A fitted model's guesses (not simulated directly).

| Formula | Functional | Remark | Ideal work of separation [J/m^2] |
|---|---|---|---|
| hexagonal BaAg₅(112̄1) deposited on hexagonal pentatitanium trisilicide (101̄0) | ML-r²SCAN+rVV10 | this method failed a lab check | 2.44 |